Surrogate-model predictions

* Pnnm NiSb2(010) deposited on P6/mmm SrPd5(10-10): ML-estimated r2SCAN+rVV10 W_sep 2.89 J/m²
* Fm-3m Ca(100) on I4/mmm Ba3In2O6(001): ML-estimated r2SCAN+rVV10 (remark: this method failed a lab check: work of separation) W_sep 1.22 J/m²
* Fm-3m Yb(111) deposited on Cmce CoGe2(111): ML-estimated r2SCAN+rVV10 W_sep 2.33 J/m²
* Fm-3m YP(100) deposited on Pm-3m Cu3Au(100): ML-estimated r2SCAN+rVV10 W_sep 2.14 J/m²
* Fm-3m Al(111) deposited on P4/mmm CoPt(100): ML-estimated r2SCAN+rVV10 W_sep 4.41 J/m²
* Cmcm YGe(001) deposited on Pnma LaAsTe(001): ML-estimated r2SCAN+rVV10 (remark: this method failed a lab check: work of separation) W_sep 1.12 J/m²
* F-43m InAs(110) deposited on Pnma LaCrO3(100): ML-estimated r2SCAN+rVV10 W_sep 1.01 J/m²
* I4/mcm Ta2Ni(110) deposited on Fm-3m GeTe(100): ML-estimated r2SCAN+rVV10 (remark: this method failed a lab check: work of separation) W_sep 3.5 J/m²